Estimates for ideal, clean interfaces

formula; method; remark; work of separation [J/m²]
hexagonal Hf(101̄0) on CsCl-type ErMg(100); ML-predicted r²SCAN+rVV10; -; 2.62
Pm-3m NbIr3(110) on Cmcm YGe3(010); ML-predicted r²SCAN+rVV10; -; 4.86
rhombohedral Ti₅Al₂C₃(0001) on cubic MgAu(111); ML-predicted r²SCAN+rVV10; -; 3.11
hexagonal Y₅Ge₃(0001) on hexagonal Zr₅Al₃C(0001); ML-predicted r²SCAN+rVV10; -; 3.76
orthorhombic PbCl₂(100) on hexagonal BeO(112̄0); ML-predicted r²SCAN+rVV10; -; 0.39
tetragonal Hf₂Ge(101) on cubic C(111); ML-predicted r²SCAN+rVV10; this method failed a lab check: work of separation; 5.1
bct In(001) on cubic RbF(100); ML-predicted r²SCAN+rVV10; this method failed a lab check: work of separation; 0.31
orthorhombic SrSn(010) on monoclinic Ba₃P₁₄(010); ML-predicted r²SCAN+rVV10; this method failed a lab check: work of separation; 0.59